Estimated by a model fitted to DFT

Pnma SrY2O4(001) on F-43m GaAs(110); surrogate r²SCAN+rVV10; work of interfacial separation: 0.8 J/m2
Sc<sub>5</sub>Si<sub>3</sub> (10-10) covered by RhTe (10-10); surrogate r²SCAN+rVV10; work of interfacial separation: 2.5 J/m2